Machine-learning estimates, not calculations

[ML-HSE06] ferroelectric orthorhombic HfO2, Ta(Hf)–Cr(i) complex: binding energy E_b for Ta(Hf) (q = 0) + Cr(i) (q = -1) -> (Ta(Hf)-Cr(i)) (q = -1) (> 0 is attractive) = 0.87 eV
[surrogate HSE06] 2H-AlN, Ca(Al)–N(i) complex: binding energy E_b for neutral defects (> 0 is attractive) = 2.25 eV
[ML-HSE06] 3C-SiC, I(Si)–V(Si) complex: binding energy E_b for neutral defects (> 0 is attractive) = 2.7 eV
[ML-estimated HSE06] diamond cubic Si (Fd-3m), N(i)–Na(i) complex: binding energy E_b for N(i) (q = 0) + Na(i) (q = +1) -> (N(i)-Na(i)) (q = +1) (> 0 is attractive) = 0.6 eV